Machine-learning estimates, not calculations

P42/mnm TaO2(110) on R-3m KErS2(0001) | estimated r2SCAN+rVV10 (remark: this method failed a lab check: work of separation) | work of separation 0.32 J/m²
C2/m Sr2Ru3O10(10-1) on Pnma SrSnO3(010) | estimated r2SCAN+rVV10 (remark: this method failed a lab check: work of separation) | work of separation 1.87 J/m²
film of Al(001) on SrO-terminated cubic perovskite-type SrTiO₃(001) | estimated r2SCAN+rVV10 (remark: this method failed a lab check: a work of adhesion's change between two substrates) | work of separation 0.91 J/m²
cubic GaSb(110) covered by orthorhombic K₂PtS₂(011) | estimated r2SCAN+rVV10 | work of separation 0.27 J/m²
P63/mmc Hf(10-11) on R3c BiFeO3(11-20) | estimated r2SCAN+rVV10 (remark: this method failed a lab check: work of separation) | work of separation 5.1 J/m²
cubic HfW₂(100) covered by cubic Nb₃Au(100) | estimated r2SCAN+rVV10 | work of separation 5.99 J/m²
monoclinic Ag₂SiS₃(101̄) covered by cubic CaF₂(111) | estimated r2SCAN+rVV10 | work of separation 0.24 J/m²
tetragonal InGaP₂(100) [zincblende (110)] covered by rhombohedral Ba₂NF(101̄4) | estimated r2SCAN+rVV10 | work of separation 0.95 J/m²
cubic La(100) covered by cubic NbN(100) | estimated r2SCAN+rVV10 | work of separation 2.12 J/m²
cubic AlP(100) covered by hexagonal LaCu₂(101̄1) | estimated r2SCAN+rVV10 (remark: this method failed a lab check: work of separation) | work of separation 2.06 J/m²
cubic NaCl(110) covered by tetragonal TaMoN(001) | estimated r2SCAN+rVV10 (remark: this method failed a lab check: work of separation) | work of separation 0.55 J/m²
Fd-3m LiZn(100) on Cmcm NbB(010) | estimated r2SCAN+rVV10 | work of separation 2.88 J/m²
film of Os(0001) on wolframite-type InTaO₄(010) | estimated r2SCAN+rVV10 (remark: this method failed a lab check: a work of adhesion's change between two substrates) | work of separation 1.86 J/m²
tetragonal MgGeAs₂(001) covered by tetragonal Mo₂N(001) | estimated r2SCAN+rVV10 (remark: this method failed a lab check: work of separation) | work of separation 2.37 J/m²
orthorhombic BaPdS₂(110) covered by tetragonal V₈N(110) | estimated r2SCAN+rVV10 (remark: this method failed a lab check: work of separation) | work of separation 2.83 J/m²
rhombohedral CaCN₂(112̄0) covered by orthorhombic Ba₃P₄(010) | estimated r2SCAN+rVV10 | work of separation 0.89 J/m²
cubic CoSi₂(111) covered by hexagonal NbB₂(101̄1) | estimated r2SCAN+rVV10 | work of separation 2.59 J/m²
orthorhombic TlI(010) covered by trigonal Nd₂O₂S(0001) | estimated r2SCAN+rVV10 | work of separation 0.42 J/m²
orthorhombic NiSb₂(010) covered by tetragonal NbIr(110) | estimated r2SCAN+rVV10 | work of separation 2.72 J/m²
tetragonal CrO₂(110) covered by cubic Rh(111) | estimated r2SCAN+rVV10 | work of separation 1.96 J/m²
orthorhombic NiSi(111) covered by cubic Mo(110) | estimated r2SCAN+rVV10 | work of separation 4.47 J/m²
cubic Co₂FeSi(110) covered by cubic ScPt₃(110) | estimated r2SCAN+rVV10 | work of separation 4.57 J/m²
Pbcn CaNb2O6(100) on R-3m Ba3V2O8(01-12) | estimated r2SCAN+rVV10 | work of separation 1.17 J/m²
tetragonal PbTiO₃(100) covered by cubic TiW(100) [bcc (100)] | estimated r2SCAN+rVV10 (remark: this method failed a lab check: work of separation) | work of separation 2.82 J/m²
rhombohedral NaScO₂(101̄4) covered by monoclinic NbTe₂(101̄) | estimated r2SCAN+rVV10 (remark: this method failed a lab check: work of separation) | work of separation 0.28 J/m²
TiAl(101) on CoSi2(111) (fluorite structure) | estimated r2SCAN+rVV10 (remark: this method has passed no lab check, and failed one on pairs that react) | work of separation 3.48 J/m²
Pm-3n Mo3Ga(110) on Fm-3m Cu(100) | estimated r2SCAN+rVV10 | work of separation 3.92 J/m²
rhombohedral Ba₃W₂O₉(011̄2) covered by tetragonal Hf₃Ge₂(110) | estimated r2SCAN+rVV10 (remark: this method failed a lab check: work of separation) | work of separation 1.66 J/m²
orthorhombic BaCu₂S₂(001) covered by cubic Na(110) | estimated r2SCAN+rVV10 (remark: this method failed a lab check: work of separation) | work of separation 1.16 J/m²
cubic Y₂C₃(100) covered by tetragonal Pa(110) | estimated r2SCAN+rVV10 | work of separation 3.46 J/m²
hexagonal Ru₇B₃(0001) covered by tetragonal NbIr(101) | estimated r2SCAN+rVV10 | work of separation 5.13 J/m²
tetragonal Ca₄Bi₂O(001) covered by monoclinic MgWO₄(110) | estimated r2SCAN+rVV10 | work of separation 0.61 J/m²